Machine-learning estimates for real and hypothetical materials (not first-principles results).

When Te5H9N2O8Yb [#20] is calculated with ML-r²SCAN+rVV10, the total magnetic moment per atom is 0.010 μB per atom.

When PtTe2Se2 [C2/m] is calculated with ML-r²SCAN+rVV10, the absorption cross section per unit volume of a small sphere in water from 400 to 700 nm is 13.8 μm²/μm³.

When Hf2Ti2C3 [#52] is calculated with ML-DFT-r2SCAN, the Young modulus is 348 GPa.

When SrPdTeO6 [#149] is calculated with ML-DFT-HSE06, the predicted energy gap including spin-orbit interaction is 3.49 eV.